Estimated by a model fitted to DFT

At the ML-estimated HSE06 level, diffusion of the Sc_C-V_C complex in 3C-silicon carbide (q = +1) shows a migration barrier of 6.32 eV.

At the surrogate r2SCAN level, interstitial Pt diffusion in rhombohedral lanthanum aluminate (q = +2) shows a migration barrier of 2.38 eV.

According to ML-estimated HSE06, the Mg_Ga-Y_Ga associate in β-gallium oxide (remark: shallow levels aren't counted) has a transition level above valence band (0/-1) of 0.85 eV.

According to estimated HSE06, the I_O-Niᵢ associate in cubic scandium oxide (Ia-3) has a binding energy (positive if they attract) (I_O(+1) + Ni_i(0) → I_O–Ni_i(+1)) of 0.47 eV.

At the ML-predicted HSE06 level, Li on Ga's site next to Mn on Ga's site in InGaZnO4 (P2/m) (an ordered alloy) shows a binding energy (positive if they attract) (Li_Ga(0) + Mn_Ga(+2) → Li_Ga–Mn_Ga(+2)) of 0.47 eV.

At the ML-estimated HSE06 level, Re on Hf's site next to interstitial N in monoclinic HfO2 (P21/c) (remark: shallow levels aren't counted) shows a transition level above valence band (-1/-2) of 3.63 eV.

According to estimated HSE06, the As_Zn-Cᵢ associate in wurtzite zinc oxide (P6₃mc) (remark: shallow levels aren't counted) has a transition level above valence band (+2/+1) of 1.16 eV.

According to ML-estimated HSE06, the Be_Sn-Te_O associate in α-tin monoxide has a binding energy (positive if they attract) (Fermi level at the valence band's top) of 1.07 eV.

At the ML-HSE06 level, the C_Al-La_Al associate in wurtzite aluminum nitride (P6₃mc) shows a binding energy (positive if they attract) (C_Al(-3) + La_Al(0) + 2 e⁻ → C_Al–La_Al(-5)) of 1.32 eV.

According to surrogate HSE06, interstitial Mo diffusion in rutile tin dioxide (q = +1) has a migration barrier of 1.2 eV.

According to estimated HSE06, the As_Te-N_Te associate in zinc blende cadmium telluride (F-43m) has a binding energy (positive if they attract) (between neutral defects) of 0.79 eV.

At the ML-HSE06 level, the F_O-Cuᵢ associate in α-quartz silica (P3₂21) (remark: shallow levels aren't counted) shows a transition level above valence band (+2/0) of 3.35 eV.

According to estimated HSE06, the Ta_Al-Y_Al associate in α-alumina has a binding energy (positive if they attract) (Ta_Al(+2) + Y_Al(0) → Ta_Al–Y_Al(+2)) of 0.21 eV.

According to ML-predicted HSE06, the C_Zr-V_O associate in m-zirconia has a binding energy (positive if they attract) (Fermi level at the conduction band's bottom) of 1.41 eV.

According to ML-estimated HSE06, the Ag_Si-Re_Hf associate in hafnon (hafnium silicate) (remark: shallow levels aren't counted) has a transition level above valence band (-1/-2) of 3.47 eV.

According to surrogate HSE06, the I_S-W_Mo associate in molybdenite (molybdenum disulfide) (P6₃/mmc) has a binding energy (positive if they attract) (between neutral defects) of -0.04 eV.

At the ML-HSE06 level, the Sn_Ga-Zr_Ga associate in ZB gallium arsenide shows a binding energy (positive if they attract) (between neutral defects) of -0.26 eV.

At the ML-estimated HSE06 level, As on Si's site next to Nb on Si's site in beta-Si3N4 (P63/m) (remark: shallow levels aren't counted) shows a transition level below conduction band (-3/-4) of 0.29 eV.

At the ML-HSE06 level, the V_N-Cuᵢ associate in wurtzite gallium nitride (P6₃mc) shows a binding energy (positive if they attract) (Fermi level at mid-gap) of 0.65 eV.

At the surrogate HSE06 level, the In_Ti-Li_Ti associate in anatase titanium dioxide shows a binding energy (positive if they attract) (Fermi level at the host's own trapped hole's level) of 0.37 eV.

According to ML-estimated HSE06, the C_La-Oᵢ associate in hexagonal lanthanum oxide (P-3m1) has a binding energy (positive if they attract) (C_La(-3) + O_i(-2) → C_La–O_i(-5)) of 0.11 eV.

According to ML-HSE06, the Cᵢ-Cuᵢ associate in calcium fluoride (CaF₂) (Fm-3m) (remark: shallow levels aren't counted) has a transition level above valence band (+1/0) of 5.61 eV.

According to ML-predicted HSE06, Be on Mg's site next to Sr on Mg's site in MgO (Fm-3m) has a binding energy (positive if they attract) (Fermi level at the conduction band's bottom) of 0.43 eV.

At the ML-estimated r2SCAN level, interstitial P diffusion in rhombohedral yttrium oxyfluoride (q = +1) shows a migration barrier of 1.24 eV.